Output of a DFT surrogate for materials that may not exist

Calculations on trigonal NaTh$_{14}$Hg$_{2}$Ge$_{6}$PbC$_{16}$ in P3m1 with ML-r²SCAN+rVV10 yield a shear modulus μ of 46 GPa.

With ML-r²SCAN+rVV10, we obtain for monolayer BiOCl on Cu(100) a rigid work of separation of 0.5 J/m².

With ML-r²SCAN+rVV10, we obtain for tetragonal BaSr$_{2}$SbP in P4mm (remark: without LO-TO splitting) an ω$_{max}$(Γ) of 245 1/cm.

Calculations on Ca3Sc3N5 in P-1 with ML-r²SCAN yield a shear modulus μ of 53 GPa.

Calculations on the In$_{0.125}$Ga$_{0.875}$As$_{0.4375}$Sb$_{0.5625}$/AlSb heterojunction on InP(001) with ML-HSE06 with spin–orbit coupling (remark: this method failed a lab check) yield a band offset CBM(AlSb) − CBM(In$_{0.125}$Ga$_{0.875}$As$_{0.4375}$Sb$_{0.5625}$) of 0.4 eV.

Calculations on cubic Ba$_{2}$MgIrO$_{6}$ in Fm$\bar{3}$m with ML-r²SCAN yield an isotropic average of the lattice thermal conductivity tensor at 300 K without isotopic disorder (phonon Boltzmann equation, r2SCAN meta-GGA) of 8 W m⁻¹ K⁻¹.

Calculations on the BiSc0.5Al0.5O3–PbSnO3 heterointerface grown on Ba0.5Pb0.5TiO3(001) with an ML model of a dielectric-dependent hybrid with spin–orbit coupling (remark: this method failed a lab check) yield a band offset VBM(BiAl$_{0.5}$Sc$_{0.5}$O$_{3}$) − VBM(PbSnO$_{3}$) of 0.1 eV.

Calculations on glassy Ga$_{2}$O$_{3}$-Al$_{2}$O$_{3}$-HfO$_{2}$-In$_{2}$O$_{3}$ (molar ratio 44.4:17.1:29.1:9.4) with ML-r²SCAN+rVV10 (remark: a learned potential made the glass) yield a dens. of 5.9 g/cc.

Calculations on orthorhombic KSbO$_{3}$ in Pnna with ML-HSE yield a static relative permittivity of 9.

With ML-r²SCAN, we obtain for rhombohedral S$_{3}$UO$_{6}$ in R3 a K$_{0}$ of 25 GPa.

With ML-r²SCAN, we obtain for cubic Y$_{7}$Bi$_{8}$TeF$_{43}$ in Fm$\bar{3}$m an average electron effective mass of 2.3 m0.

With ML-r²SCANh, we obtain for Bi2Sn3O9 in Cc a static relative permittivity of 26.